Compound & Space group & Theory & DOS-weighted average phonon frequency ωav [1/cm] \\
\hline
iron bromide FeBr2 & C2/m, No. 12 & ML-r2SCAN+U+rVV10 & 125 \\
SrIrS3 & Pnma & ML-DFT-r2SCAN & 209 \\
Sr2PtSiO6 & P21/c & ML-DFT-r2SCAN & 358 \\
AlOI & Pca21, No. 29 & ML-r2SCAN+rVV10 & 324 \\
barium scandium gallium oxide Ba2ScGaO5 & Imma, No. 74 & ML-DFT-r2SCAN & 289 \\
Sc2PN & R-3m, No. 166 & ML-DFT-r2SCAN & 301 \\
RhPN2 & I-42d, No. 122 & ML-DFT-r2SCAN & 492 \\
Ba3YIr2O9 & P63/mmc & ML-DFT-r2SCAN & 293 \\
cesium copper iron fluoride CsCuFeF6 & C2/c, No. 15 & ML-r2SCAN+U & 245 \\
GaInZnSSe3 & P1, No. 1 & ML-r2SCAN+rVV10 & 166 \\
chromium iron cobalt fluoride CrFe2Co2F16 & Cmm2, No. 35 & ML-r2SCAN+U & 307 \\
cesium beryllium phosphide CsBeP & P4/nmm, No. 129 & ML-DFT-r2SCAN & 242 \\